Estimates, from a fitted model

# ML-estimated volume per atom [Å³ per atom]; ML-estimated bulk modulus [GPa]
Na1 P2 S6 V1 22, 23.1
Ga1 Ta4 Te8 27, 64
H6 N3 S1 Ta1 10.9, 19.1
Cu1 Mo1 13.7, 204
Br1 H2 Na1 O3 Ru3 12.9, 59
TiCrCsSe4 27, 25.3
LaCu0.96Ag0.04TeO 20, 71
C7H7BrS2 12.3, 9.7
In1 Pt1 19.3, 138
Ba1 P1 Rb1 S4 28, 21.2
Br1 Pb6 Se7 Y1 28, 44.0
Se4Pt2P 23, 36.6
O7 Tb2 Te2 14.8, 93
K1 Si13 (Fm-3c, cubic) 19.7, 84
Ca1 Fe6 Sn6 17.4, 103
Ba3 Li5 P3 24, 33.7
Br1 H2 K1 O6 Se2 Zn1 15.2, 25.9
Co1 H4 K2 O10 Te2 12.1, 46.4
Ba1 Ca1 O4 Ti1 15.3, 86
Cs5 H6 Mo8 Nb1 O32 16.0, 25.4
K3ZnCs7Se6 40, 15.9
C5 Ru6 10.3, 307
Ba3AuS4Cl 28, 39.9
Ag3 Fe1 O7 Si2 12.4, 114
Na2MnMoS6 23, 25.5
Ba2 Bi1 43, 26.4
BaNa3H4C2SeF 15.5, 25.4
Ag0.9Cr0.1InF4 14.1, 70
O5 Sm2 Ti1 14.2, 137
Ba3 Nd1 O9 Zn2 (P6_3/mmc, hexagonal) 15.2, 103
Ge1 K6 O8 S1 17.3, 37.9
Co3Cr2Si3O12 9.9, 186